Estimated by a model fitted to DFT

film of monoclinic BaBiO3(010) on cubic LuNiSb(110)
functional: ML-estimated r²SCAN+rVV10
work of interfacial separation: 2.83 J m-2

CuPd(110) on BaO-ended BaZrO3(001) (cubic perovskite structure)
functional: ML-estimated r²SCAN+rVV10
remark: this method failed a lab check: a work of adhesion's change between two substrates
work of separation (WoS): 1.04 J m-2

film of rock-salt HoS(100) on orthorhombic Sb2Se3(100)
functional: ML-estimated r²SCAN+rVV10
remark: this method failed a lab check: work of separation
work of interfacial separation: 0.94 J m-2

film of cubic YB6(111) on rock-salt TbAs(100)
functional: ML-estimated r²SCAN+rVV10
work of interfacial separation: 1.1 J m-2